{"compound": "CaRb4Te3", "space_group": "P4/mmm", "system": "(102) surface, from the bulk band edges", "method": "ML-r2SCAN+rVV10", "valence band maximum below the vacuum level [eV]": 3.65}
{"compound": "As2 O7 Sn2", "space_group": "P-1, no. 2", "system": "(001) face, from the bulk band edges", "method": "ML-r2SCAN meta-GGA", "valence band maximum below the vacuum level [eV]": 6.07}
{"compound": "S14 Si3 Sn4 Zn1", "space_group": "P1, no. 1", "system": "(001) face, from the bulk band edges", "method": "ML-r2SCAN meta-GGA", "valence band maximum below the vacuum level [eV]": 5.95}
{"compound": "La4InGaO9", "space_group": "R3m", "system": "(10-14) surface, from the bulk band edges", "method": "ML-HSE06 hybrid DFT", "valence band maximum below the vacuum level [eV]": 5.88}
{"compound": "Ba2 O5 Ta1", "space_group": "P-1, no. 2", "system": "(001) face, from the bulk band edges", "method": "ML-r2SCAN meta-GGA", "valence band maximum below the vacuum level [eV]": 3.80}
{"compound": "Ca1 Pb4 Te5", "space_group": "I4/m, no. 87", "system": "(001) face, from the bulk band edges", "method": "ML-r2SCAN+rVV10", "valence band maximum below the vacuum level [eV]": 4.80}
{"compound": "Cl2 S7 Te1", "space_group": "Pnma, no. 62", "system": "(001) face, from the bulk band edges", "method": "ML-HSE06 hybrid DFT", "valence band maximum below the vacuum level [eV]": 6.88}
{"compound": "As1 Cs1 O8 P2", "space_group": "P-3, no. 147", "system": "(0001) face, from the bulk band edges", "method": "ML-HSE06 hybrid DFT", "valence band maximum below the vacuum level [eV]": 6.39}
{"compound": "Ca1 Ge1 Se3", "space_group": "C2/m, no. 12", "system": "(100) face, from the bulk band edges", "method": "ML-r2SCAN+rVV10", "valence band maximum below the vacuum level [eV]": 5.92}
{"compound": "Mg3 Nb2 O8", "space_group": "Cmce, no. 64", "system": "(311) face, from the bulk band edges", "method": "ML-HSE06 hybrid DFT", "valence band maximum below the vacuum level [eV]": 9.04}
{"compound": "Ag1 Sc1 Se3 Zn1", "space_group": "Cm, no. 8", "system": "(010) face, from the bulk band edges", "method": "ML-r2SCAN+rVV10", "valence band maximum below the vacuum level [eV]": 5.50}
{"compound": "Bi4 Hf2 La2 O17 Zr2", "space_group": "C2/m, no. 12", "system": "(20-1) face, from the bulk band edges", "method": "ML-r2SCAN meta-GGA", "valence band maximum below the vacuum level [eV]": 6.07}
{"compound": "Dy1 Na1 O4 Tm1", "space_group": "P3, no. 143", "system": "(0001) face, from the bulk band edges", "method": "ML-r2SCAN meta-GGA", "remark": "4f levels left out", "valence band maximum below the vacuum level [eV]": 4.03}
{"compound": "H6 Na1 Rh1 Sr1", "space_group": "F-43m, no. 216", "system": "(110) face, from the bulk band edges", "method": "ML-r2SCAN meta-GGA", "valence band maximum below the vacuum level [eV]": 5.95}
{"compound": "Al1 K1 Si4 Te10", "space_group": "I-4, no. 82", "system": "(110) face, from the bulk band edges", "method": "ML-r2SCAN meta-GGA", "valence band maximum below the vacuum level [eV]": 5.55}
{"compound": "BaPbO2", "space_group": "P21/c", "system": "(010) surface, from the bulk band edges", "method": "ML-r2SCAN meta-GGA", "valence band maximum below the vacuum level [eV]": 3.85}
{"compound": "Br12 Ca1 Mg3 Yb2", "space_group": "R-3m, no. 166", "system": "(01-18) face, from the bulk band edges", "method": "ML-HSE06 hybrid DFT", "valence band maximum below the vacuum level [eV]": 5.14}
{"compound": "ordered In0.5Al0.5N", "space_group": "I-42d, no. 122", "system": "(001) face, from the bulk band edges", "method": "ML-r2SCAN+rVV10", "valence band maximum below the vacuum level [eV]": 5.58}
{"compound": "ordered Mg4.5Cd1.5ScAgS8", "space_group": "P-4m2, no. 115", "system": "(100) face, from the bulk band edges", "method": "ML-r2SCAN meta-GGA", "valence band maximum below the vacuum level [eV]": 5.64}
{"compound": "Ba2 Cu5 La1 S6", "space_group": "C2/m, no. 12", "system": "(10-1) face, from the bulk band edges", "method": "ML-HSE06 hybrid DFT", "valence band maximum below the vacuum level [eV]": 4.69}
{"compound": "KC6O3NH2Br2", "space_group": "Pmmn, no. 59", "system": "(110) face, from the bulk band edges", "method": "ML-HSE06 hybrid DFT", "valence band maximum below the vacuum level [eV]": 5.97}
{"compound": "Hg1 S4 Tl2", "space_group": "I-4, no. 82", "system": "(101) face, from the bulk band edges", "method": "ML-r2SCAN+rVV10", "valence band maximum below the vacuum level [eV]": 6.06}
{"compound": "Ag1 F6 Zn2", "space_group": "C2/m, no. 12", "system": "(31-1) face, from the bulk band edges", "method": "ML-HSE06 hybrid DFT", "valence band maximum below the vacuum level [eV]": 8.90}
{"compound": "O12 Te1 Y6", "space_group": "R-3, no. 148", "system": "(0001) face, from the bulk band edges", "method": "ML-r2SCAN meta-GGA", "valence band maximum below the vacuum level [eV]": 6.51}